{"compound": "hexagonal Sm(0001) on an orthorhombic NaAlF4(010) substrate", "method": "ML-r2SCAN+rVV10", "interface dipole [eV]": 1.90}
{"compound": "RbCoFeF6", "space_group": "C2/m", "method": "ML-r2SCAN+U", "distance to the next conduction band of its spin [eV]": 0.02}
{"compound": "La3 Pt4 Sc7", "space_group": "C2/m, no. 12", "method": "ML-r2SCAN", "interband ε2 (5 eV)": 8.49}
{"compound": "Cu10 Hf3 Ni5 Zn3", "space_group": "P3m1, no. 156", "method": "ML-r2SCAN", "daylight through a 10 nm film [%]": 24.4}